compound & space group & method & remark & highest optical phonon frequency at Γ [cm-1] \\
\hline
FeNbO4 & P2/c & ML-r2SCAN & without LO-TO splitting & 803 \\